Neural-network predictions for real and hypothetical materials (not first-principles results).

crystal  space group  system  functional  remark  result
ZnSe(001) contacted by PtSn4  -  -  ML-r2SCAN with HSE06 band edges  this method failed a lab check  ΦBn 0.99 eV
AuIn2(111)/1L-ZrNCl contact  -  -  ML-r2SCAN+rVV10 with HSE06 band edges  this method failed a lab check  ΦBn 0.16 eV
amorphous Al71Ca17H12 at 2.401 g/cm³  -  -  ML-r2SCAN+rVV10  a learned potential made the glass  elastic modulus (E) 82 GPa
Ni(111) on YAlO3(100) (orthorhombic perovskite structure)  -  -  ML-r2SCAN+rVV10 with HSE06 band edges  -  ΦBn 3.39 eV
amorphous Si34Co32Ti17Ta17 oxide  -  -  ML-r²SCAN  a learned potential made the glass  static relative permittivity 10.4
rhombohedral Mg3ScIn2Sb3Te3  R3m, no. 160  temperature: 300  ML-r2SCAN+rVV10  -  average LTC at 300 K excluding isotope scattering, from r2SCAN Boltzmann transport calculations 4.5 W/(m·K)
Si(111) contacted by TiGa3, with interfacial Al  -  -  ML-r²SCAN  -  specific interfacial energy 0.96 J m⁻²
amorphous IGTO (Ga:In:Sn = 46:40:14)  -  -  ML-r2SCAN+rVV10  a learned potential made the glass  mass density (ρ) 6.18 g/cc